Surrogate-model predictions

1. wurtzite GaN (P63mc), interstitial Cl next to interstitial N: estimated HSE06 (remark: shallow levels aren't counted) (+/2+) double donor level above the valence band 1.14 eV
2. bixbyite scandium sesquioxide, migration of the Br_O–V_O pair, q=+3: ML-estimated r²SCAN migration barrier 2 eV
3. 3C-carborundum (F-43m), Se substituting for C next to Be substituting for C: surrogate HSE06 binding energy of the complex for neutral pair from neutral constituents (energy cost of separating the pair) 4.1 eV
4. ferroelectric orthorhombic hafnium(IV) oxide, native O interstitial next to a Na interstitial: ML-estimated HSE06 (remark: shallow levels aren't counted) (+/2+) double donor level above the valence band 0.58 eV
5. diamond cubic Si (Fd-3m), vacancy of Si next to interstitial Fe: ML-predicted HSE06 binding energy of the complex for Fermi level at the valence band maximum (energy cost of separating the pair) 1.27 eV
6. indium gallium zinc oxide (P2/m), N substituting for O next to As substituting for In, chemically ordered alloy: surrogate HSE06 binding energy of the complex for (As_In–N_O)[+] formed from As_In[2+] + N_O[-] (energy cost of separating the pair) 1.5 eV
7. ZnS (F-43m), Bi migration by the interstitial mechanism, zinc-blende, charge +1: ML-predicted r²SCAN migration barrier 0.87 eV
8. ordered Hf0.5Zr0.5O2 (Pc), Sr substituting for Hf next to Re substituting for Hf, chemically ordered alloy: ML-estimated HSE06 binding energy of the complex for Fermi level at the host's own trapped hole's level (energy cost of separating the pair) -0.84 eV
9. beta-Si3N4 (P63/m), O on N's site next to interstitial Li: estimated HSE06 (remark: shallow levels aren't counted) (2-/0) transition level above the valence band 4.43 eV
10. ZnO (P63mc), S migration by the interstitial mechanism, wurtzite, charge -2: ML-HSE06 migration barrier 1.05 eV
11. fcc aluminium, migration of the Ga_Al–V_Al pair: estimated r²SCAN migration barrier 0.82 eV
12. cubic diindium trioxide, Be interstitial next to an In-site vacancy: surrogate HSE06 (remark: shallow levels aren't counted) (0/2+) transition level above the valence band 1.13 eV
13. tetragonal SrTiO3 (I4/mcm), Mn on Ti's site next to interstitial N: ML-HSE06 binding energy of the complex for (Mn_Ti–N_i)[3-] formed from Mn_Ti[2-] + N_i[-] (energy cost of separating the pair) 0.09 eV
14. β-Ga2O3 (C2/m), Hf on Ga's site next to Si on O's site: surrogate HSE06 (remark: shallow levels aren't counted) (3+/5+) transition level above the valence band 1.82 eV
15. h-BN (P63/mmc), C on N's site next to interstitial Na: ML-predicted HSE06 binding energy of the complex for (C_N–Na_i)[+] formed from C_N[0] + Na_i[+] (energy cost of separating the pair) 0.25 eV
16. zinc-blende aluminium arsenide (F-43m), As-site vacancy next to N substituting for As: surrogate HSE06 binding energy of the complex for Fermi level at the valence band maximum (energy cost of separating the pair) 0.18 eV
17. magnesium monoxide (Fm-3m), oxygen divacancy: ML-predicted HSE06 (remark: shallow levels aren't counted) (+/2+) double donor level above the valence band 3.26 eV
18. LaAlO3 (R-3c), Ta migration by the interstitial mechanism, rhombohedral, charge +2: ML-r²SCAN migration barrier 1.76 eV
19. zinc-blende Si0.5Ge0.5, Fe interstitial next to a Ge-site vacancy, chemically ordered alloy: ML-predicted HSE06 (remark: shallow levels aren't counted) (0/+) donor level above the valence band 0.11 eV
20. alpha-quartz silicon(IV) oxide (P3_221), P substituting for Si next to Cd substituting for Si: ML-estimated HSE06 binding energy of the complex for (Cd_Si–P_Si)[-] formed from Cd_Si[2-] + P_Si[+] (energy cost of separating the pair) 2.48 eV
21. cubic Y2O3 (Ia-3), Zr on Y's site next to interstitial Fe: ML-estimated HSE06 (remark: shallow levels aren't counted) (3+/4+) transition level above the valence band 0.95 eV
22. alpha-quartz germanium(IV) oxide (P3_121), Ti substituting for Ge next to Br substituting for O: surrogate HSE06 (remark: shallow levels aren't counted) (+/2+) double donor level above the valence band 0.22 eV
23. anatase titanium(IV) oxide (I4_1/amd), Sc substituting for Ti next to N substituting for O: ML-HSE06 binding energy of the complex for (N_O–Sc_Ti)[2-] formed from N_O[-] + Sc_Ti[-] (energy cost of separating the pair) -0.33 eV
24. zinc-blende indium monophosphide (F-43m), Na interstitial next to a H interstitial: estimated HSE06 (remark: shallow levels aren't counted) (0/2+) transition level above the valence band 0.87 eV